Estimates for ideal, clean interfaces

When Fm-3m MgSe(100) on P-3m1 Sm2O2S(0001) is calculated with ML-predicted r2SCAN+rVV10, the work of separation is 0.77 J/m². We ran ML-predicted r2SCAN+rVV10 on a Pd20Te7 (11-20) [R-3]/SrPd2 (100) [Fd-3m] junction and found that its work of separation is 2.25 J/m².